Surrogate-model predictions

crystal	method	remark	result
InGaAs2(100) [zincblende (110)] on a Na2PtO2(011) substrate	ML-r²SCAN+rVV10	-	work of separation (WoS) 0.5 J/m²
RuO2(100) on an Ag2F(10-10) substrate	ML-r²SCAN+rVV10	-	work of separation (WoS) 1.25 J/m²
TiN(100) on a LiH(100) substrate	ML-r²SCAN+rVV10	this method failed a lab check: work of separation	work of separation (WoS) 0.47 J/m²
Au(111) on a Ba3SiO5(110) substrate	ML-r²SCAN+rVV10	this method failed a lab check: work of separation	work of separation (WoS) 0.94 J/m²
Fm-3m HfO2(111) on P63/m Ba4Ta2O9(0001)	ML-r²SCAN+rVV10	-	work of separation (WoS) 0.4 J/m²
NdMg2(100) on a Zn2SnO4(001) [spinel (100)] substrate	ML-r²SCAN+rVV10	this method failed a lab check: work of separation	work of separation (WoS) 2.95 J/m²
NiAl(110) coating on scheelite-type CaMoO4(001)	ML-r²SCAN+rVV10	this method failed a lab check: a work of adhesion's change between two substrates	interfacial cleavage energy 0.8 J/m²
PdCu3(110) on a PrMg2(110) substrate	ML-r²SCAN+rVV10	-	work of separation (WoS) 3.14 J/m²